Learned estimates of DFT results for real and hypothetical materials.

ML-r2SCAN+U+rVV10 predicts that Cs$_{4}$MnCl$_{6}$ (I4/mmm, #139) has an estimated VBM–CBM gap of 4.60 eV.

ML-r2SCAN+rVV10 predicts that amorphous 25.8Li$_{2}$O·44SiO$_{2}$·30.2SrO (remark: a learned potential made the glass) has a per-atom formation energy of -2.94 eV per atom.